Estimated by a model fitted to DFT

{"compound": "zinc-blende ZnS", "space_group": "F-43m", "system": "Cd on Zn's site next to Cu on Zn's site", "method": "surrogate HSE06", "association energy for (Cd_Zn-Cu_Zn)• formed from Cd_Zn× + Cu_Zn• (energy cost of separating the pair) [eV]": 0.18}
{"compound": "rutile SnO2", "space_group": "P42/mnm", "system": "Ge on Sn's site next to P on Sn's site", "method": "ML-estimated HSE06", "association energy for (Ge_Sn-P_Sn)• formed from Ge_Sn× + P_Sn• (energy cost of separating the pair) [eV]": 0.13}
{"compound": "rhombohedral LaAlO3", "space_group": "R-3c", "system": "interstitial H next to interstitial N", "method": "estimated HSE06", "remark": "shallow levels aren't counted", "(2-/0) defect level above the top of the valence band [eV]": 4.7}
{"compound": "ferroelectric orthorhombic HfO2", "system": "(Ta_Hf + Be_i) complex", "method": "ML-estimated HSE06", "association energy for (Ta_Hf-Be_i)′′′′ formed from Ta_Hf′′′′ + Be_i× (energy cost of separating the pair) [eV]": 1.01}
{"compound": "CuAu-I ordered In0.5Ga0.5As", "space_group": "P-4m2, tetragonal", "system": "(Ge_Ga + Te_As) complex, long-range-ordered alloy", "method": "ML-estimated HSE06", "association energy for (Ge_Ga-Te_As)•• formed from Ge_Ga• + Te_As• (energy cost of separating the pair) [eV]": -0.47}
{"compound": "hexagonal La2O3", "space_group": "P-3m1, trigonal", "system": "interstitial Ta diffusion, net charge 0", "method": "ML-predicted r2SCAN", "migration barrier [eV]": 1.25}
{"compound": "sapphire (Al2O3)", "system": "(La_Al + Sc_Al) complex", "method": "surrogate HSE06", "remark": "shallow levels aren't counted", "(0/+) defect level below the bottom of the conduction band [eV]": 7.17}
{"compound": "4H-SiC", "space_group": "P63mc", "system": "C on Si's site next to interstitial Na", "method": "surrogate HSE06", "association energy for (C_Si-Na_i)• formed from C_Si× + Na_i• (energy cost of separating the pair) [eV]": 0.33}